Surrogate-model predictions

the monoclinic Sr$_2$Ru$_3$O$_{10}$(100)/rhombohedral MoS$_2$(0001) interface was studied in surrogate r2SCAN+rVV10 (remark: this method failed a lab check: work of separation), where its ideal work of separation equals 0.4 J/m².

the trigonal SnS$_2$(0001)/antifluorite Na$_2$Te(111) interface was studied in surrogate r2SCAN+rVV10, where its ideal work of separation equals 0.3 J/m².

the tetragonal NbP(001)/orthorhombic Si$_2$CN$_4$(100) interface was studied in surrogate r2SCAN+rVV10 (remark: this method failed a lab check: work of separation), where its ideal work of separation equals 2.8 J/m².

the orthorhombic PtGe$_2$(010)/orthorhombic PtGe(011) interface was studied in surrogate r2SCAN+rVV10, where its ideal work of separation equals 2.1 J/m².

the fcc Cu(110)/α-CdP$_2$(100) interface was studied in surrogate r2SCAN+rVV10 (remark: this method failed a lab check: work of separation), where its ideal work of separation equals 1.7 J/m².

Within surrogate r2SCAN+rVV10, the orthorhombic V$_3$B$_4$(001)/cubic TiRu(100) interface is found to have an ideal work of separation of 6.9 J/m².

Within surrogate r2SCAN+rVV10, the B2 HoRh(110)/cubic NiAl(111) interface is found to have an ideal work of separation of 3.3 J/m².

the orthorhombic SrRuO$_3$(010)/cubic ScSb(100) interface was studied in surrogate r2SCAN+rVV10, where its ideal work of separation equals 3.2 J/m².

P63/mmc Ti3Al(10-10) on Pnma Co2Si(001) was studied in surrogate r2SCAN+rVV10, where its ideal work of separation equals 4.4 J/m².

Within surrogate r2SCAN+rVV10, the cubic PdCu$_3$(110)/TiSi$_2$(010) (Cmcm) interface is found to have an ideal work of separation of 4 J/m².

Within surrogate r2SCAN+rVV10, the hexagonal Ru$_2$B$_3$(10$\bar{1}$2)/hexagonal NbSe$_2$(0001) interface is found to have an ideal work of separation of 1.5 J/m².

Within surrogate r2SCAN+rVV10, the monoclinic Nb$_2$Se(001)/fcc Pb(111) interface is found to have an ideal work of separation of 0.8 J/m².

P6/mmm AlB2(10-11) on Pm-3m MgPd(111) was studied in surrogate r2SCAN+rVV10, where its ideal work of separation equals 2.5 J/m².

Within surrogate r2SCAN+rVV10, the trigonal SiTe$_2$(01$\bar{1}$1)/tetragonal Sn(100) interface is found to have an ideal work of separation of 0.6 J/m².

the tetragonal Ta$_2$Ni(110)/hexagonal V$_2$AlC(0001) interface was studied in surrogate r2SCAN+rVV10, where its ideal work of separation equals 5.7 J/m².

Within surrogate r2SCAN+rVV10, the orthorhombic PdSi(101)/zinc-blende BeTe(111)B interface (remark: this method failed a lab check: work of separation) is found to have an ideal work of separation of 1.2 J/m².

Within surrogate r2SCAN+rVV10, Fm-3m Cu(111) on P-3m1 CaCd2Sb2(10-11) (remark: this method failed a lab check: work of separation) is found to have an ideal work of separation of 1.5 J/m².

the ZrSi2-type HfGe$_2$(021)/cubic Si(110) interface was studied in surrogate r2SCAN+rVV10 (remark: this method failed a lab check: work of separation), where its ideal work of separation equals 2 J/m².

the hexagonal WS$_2$(0001)/rhombohedral ZnGeO$_3$(0001) interface was studied in surrogate r2SCAN+rVV10, where its ideal work of separation equals 0.4 J/m².

the cubic GaAs(110)/rock-salt NiO(100) interface was studied in surrogate r2SCAN+rVV10, where its ideal work of separation equals 0.7 J/m².

Within surrogate r2SCAN+rVV10, the orthorhombic Ag$_2$BaSnS$_4$(001)/cubic BeS(110) interface is found to have an ideal work of separation of 0.3 J/m².

the orthorhombic Cr$_3$C$_2$(101)/cubic BaNbO$_3$(100) interface was studied in surrogate r2SCAN+rVV10, where its ideal work of separation equals 2.7 J/m².

P42/nmc HfO2(101) on P-3m1 PtS2(0001) was studied in surrogate r2SCAN+rVV10, where its ideal work of separation equals 0.6 J/m².

Within surrogate r2SCAN+rVV10, the C15 YRh$_2$(100)/stannite Ag$_2$ZnSnS$_4$(103) interface (remark: this method failed a lab check: work of separation) is found to have an ideal work of separation of 3.1 J/m².